MgBe₃Ge₄Se₈Cl₈ (space group Cm), temperature: 300; ML-r²SCAN; Tr(κ_L)/3 of the isotopically pure material at 300 K (BTE, r2SCAN functional) 0.9 W/m-K
Bi2Te2BrCl (space group P3m1); ML-HSE; estimated bandgap 1.5 eV
La(001) coating on Zr-ended Zr₂SnC(0001); ML-r2SCAN+rVV10 (remark: this method failed a lab check); work of separation W_sep 2.6 J/m^2
Cu2AuZn3 (space group Immm); ML-r²SCAN; E_f -0.1 eV/atom
Ta(110) coating on TiO2-ended SrTiO₃(001); ML-r2SCAN+rVV10 with HSE06 band edges; E_c − E_F at the interface 0.1 eV
Hf3Si2 on In2AsP(001); ML-r²SCAN; interfacial energy σ 0.2 J/m^2
Rh(001) coating on ZnO(101̄0); ML-r2SCAN+rVV10 with HSE06 band edges; E_c − E_F at the interface 0.4 eV
K₅NaBr₆ (space group C2/m); ML-HSE; estimated bandgap 5.6 eV
a-Ge₀.₂₈Si₀.₁₃Sb₀.₀₈Se₀.₅₁; an ML model of a learned potential; dens. 4.2 g/cc
CuZn(110) on LiF(001) (rock salt structure); ML-r2SCAN+rVV10 with HSE06 band edges; E_c − E_F at the interface 6.3 eV
two-layer LaTe₂S; ML-r2SCAN+rVV10 (remark: this method failed a lab check); ideal work of separation 0.38 J/m^2
a-Al₀.₄₅Hf₀.₂₉Y₀.₂₆O₁.₆₄₅; ML-r²SCAN (remark: a learned potential made the glass); static dielectric constant ε_0 14